Machine-learning estimates, not calculations

crystal, functional, remark, W_sep [J/m²]
tetragonal NbPd3(001)/hexagonal V2AlC(10-10), ML-estimated r2SCAN+rVV10, -, 3.34
Fm-3m Al(100) on Cmcm FeAl6(001), ML-estimated r2SCAN+rVV10, -, 1.87
cubic MgPd(100)/trigonal Ti2O(10-10), ML-estimated r2SCAN+rVV10, -, 4.14
GaSe(0001) [P-6m2]/tetragonal BiOCl(001), ML-estimated r2SCAN+rVV10, -, 0.19
hexagonal Mg(10-10)/trigonal NiTe2(0001), ML-estimated r2SCAN+rVV10, -, 1.09
I4/mcm Zr2Si(211) on P4/mmm MnPd(001), ML-estimated r2SCAN+rVV10, -, 3.46
Pm-3m LaPd3(100) on I41/amd YPO4(110), ML-estimated r2SCAN+rVV10, this method failed a lab check: work of separation, 0.9
Cmcm NiB(010) on Pm-3n Nb3Ge(110), ML-estimated r2SCAN+rVV10, -, 3.71
hexagonal SrAs(10-10)/cubic TiPtGe(110), ML-estimated r2SCAN+rVV10, -, 2.11
rhombohedral Ni3C(11-23)/cubic RuAl(100), ML-estimated r2SCAN+rVV10, -, 4.83
Pm-3m NbRh3(111) on Fm-3m KI(110), ML-estimated r2SCAN+rVV10, this method failed a lab check: work of separation, 0.86
cubic Al(111)/hexagonal NbGe2(0001), ML-estimated r2SCAN+rVV10, -, 2.87
orthorhombic SrSn(111)/orthorhombic IrSi(101), ML-estimated r2SCAN+rVV10, -, 1.83
tetragonal TiAl(110)/cubic MgAl2O4(100), ML-estimated r2SCAN+rVV10, this method failed a lab check: work of separation, 2.48
tetragonal La2BiO2(103)/orthorhombic CaSc2O4(001), ML-estimated r2SCAN+rVV10, this method failed a lab check: work of separation, 1.29
hexagonal TaGe2(10-10)/hexagonal V2AlC(0001), ML-estimated r2SCAN+rVV10, -, 4.06
cubic RuAl(111)/hexagonal Nb4AlC3(0001), ML-estimated r2SCAN+rVV10, -, 5.25
cubic Ac(110)/trigonal AgScSe2(10-10), ML-estimated r2SCAN+rVV10, this method failed a lab check: work of separation, 2.02
triclinic Nb2Se9(010)/cubic MgO(100), ML-estimated r2SCAN+rVV10, -, 0.37
CuAu(101) on top of Si-ended Mo5Si3(110) (W5Si3 type), ML-estimated r2SCAN+rVV10, "this method has passed no lab check, and failed one on pairs that react", 2.55
tetragonal V3S(110)/cubic PbSe(100), ML-estimated r2SCAN+rVV10, this method failed a lab check: work of separation, 1.45
cubic CoCr2O4(110)/orthorhombic GdScO3(001), ML-estimated r2SCAN+rVV10, -, 3.15
Cmcm HfGe2(021) on P-62m SrAs(10-10), ML-estimated r2SCAN+rVV10, this method failed a lab check: work of separation, 1.22
TiN(001) on top of KTaO3(110) (cubic perovskite type), ML-estimated r2SCAN+rVV10, this method failed a lab check: a work of adhesion's change between two substrates, 1.1
monoclinic Y2MoO6(100)/tetragonal ZnAl2Se4(100), ML-estimated r2SCAN+rVV10, -, 1.3
orthorhombic ZrPtGe(100)/rhombohedral Pd20Te7(01-12), ML-estimated r2SCAN+rVV10, -, 3.77
cubic Li(100)/cubic YIr2(100), ML-estimated r2SCAN+rVV10, -, 2.64
rhombohedral NaBiO3(0001)/rhombohedral RhF3(01-12), ML-estimated r2SCAN+rVV10, -, 0.54
hexagonal Mg(10-11)/cubic Ni(110), ML-estimated r2SCAN+rVV10, -, 3.18
cubic Pd(110)/tetragonal Zn3P2(100), ML-estimated r2SCAN+rVV10, this method failed a lab check: work of separation, 3.13
Zr(0001) on top of PbWO4(101) (scheelite type), ML-estimated r2SCAN+rVV10, this method failed a lab check: a work of adhesion's change between two substrates, 1.96
orthorhombic Ir2Si(010)/cubic Cu(110), ML-estimated r2SCAN+rVV10, -, 3.65